Surrogate-model predictions

Task: estimate the ML-r2SCAN+rVV10 result for the yttrium(0001)/Sr-ended strontium molybdate(IV) (001) (cubic perovskite structure) interface (remark: this method has passed no lab check, and failed one on pairs that react).
Answer: interfacial cleavage energy 1.7 J/m²

Q: What does ML-r2SCAN+rVV10 give for I4/mmm TaNi2(112) on Fd-3m LaRu2(110)?
A: The work of separation (WoS) is 4.1 J/m².

Task: estimate the ML-r2SCAN+rVV10 result for Cmcm niobium monoboride (111) on top of Pnma molybdenum digermanide (001).
Answer: work of separation (WoS) 3.7 J/m²

Task: estimate the ML-r2SCAN+rVV10 result for the hafnium(0001)/Pd-ended PdCoO₂(0001) (delafossite structure) interface (remark: this method has passed no lab check, and failed one on pairs that react).
Answer: interfacial cleavage energy 6.1 J/m²

Task: estimate the ML-r2SCAN+rVV10 result for V(110) on Ti-ended Ti5Si3(10−11) (Mn5Si3 structure) (remark: this method has passed no lab check, and failed one on pairs that react).
Answer: interfacial cleavage energy 4.2 J/m²

Q: What does ML-r2SCAN+rVV10 give for Fm-3m YH2(110) on Fm-3m Pt(110)?
A: The work of separation (WoS) is 4.1 J/m².

Q: What does ML-r2SCAN+rVV10 give for Pm-3n Nb3Te(100) on F-43m AlAs(100) (remark: this method failed a lab check: work of separation)?
A: The work of separation (WoS) is 2.4 J/m².

Q: What does ML-r2SCAN+rVV10 give for R-3m Sb(0001) on P4/nmm BiOF(001) (remark: this method failed a lab check: work of separation)?
A: The work of separation (WoS) is 0.3 J/m².

Q: What does ML-r2SCAN+rVV10 give for I4/mmm diplatinum silicide (100) on top of I4/mmm TaNi₂(001)?
A: The work of separation (WoS) is 3.9 J/m².

Q: What does ML-r2SCAN+rVV10 give for Fm3̄m lanthanum dihydride (110) on top of Pbam Ru₅Si₃(110)?
A: The work of separation (WoS) is 2.7 J/m².

Q: What does ML-r2SCAN+rVV10 give for Sr(001) on Zr-ended CaZrO3(010) (orthorhombic perovskite structure) (remark: this method failed a lab check: a work of adhesion's change between two substrates)?
A: The interfacial cleavage energy is 1.2 J/m².

Task: estimate the ML-r2SCAN+rVV10 result for Cmcm hafnium disilicide (021) on top of Fd3̄m germanium(111) (remark: this method failed a lab check: work of separation).
Answer: work of separation (WoS) 1.7 J/m²

Task: estimate the ML-r2SCAN+rVV10 result for R3̄ barium hexafluorostannate (112̄0) on top of P3̄m1 BaMg₂Sb₂(0001).
Answer: work of separation (WoS) 0.6 J/m²

Task: estimate the ML-r2SCAN+rVV10 result for Pbcn V2C(110) on Fd-3m YRh2(100).
Answer: work of separation (WoS) 4.5 J/m²

Q: What does ML-r2SCAN+rVV10 give for Fd3̄m HfMo₂(100) on top of Cmcm scandium digermanide (010)?
A: The work of separation (WoS) is 4.6 J/m².

Q: What does ML-r2SCAN+rVV10 give for P6̄m2 molybdenum monocarbide (101̄0) on top of Pnma LaAsTe(001) (remark: this method failed a lab check: work of separation)?
A: The work of separation (WoS) is 1.6 J/m².